Formula & Method & Remark & Result \\
\hline
non-crystalline Si$_{0.6}$Ti$_{0.4}$O$_2$ & ML-r2SCAN & a learned potential made the glass & estimated bandgap energy with band tails included 3.33 eV \\
non-crystalline Te$_{59}$Se$_{19}$Ge$_{12}$Sb$_{10}$ & ML-HSE06 & a learned potential made the glass & estimated gap without tail states 1.38 eV \\
non-crystalline GeO$_2$-Al$_2$O$_3$-MgO (26.5 mol% MgO and 20.5 mol% Al$_2$O$_3$, balance GeO$_2$) & ML-r2SCAN & a learned potential made the glass & estimated bandgap energy with band tails included 3.62 eV \\
non-crystalline Te$_{40}$As$_{34}$Se$_{26}$ & ML-r2SCAN+D3 & a learned potential made the glass & estimated gap without tail states 1.18 eV \\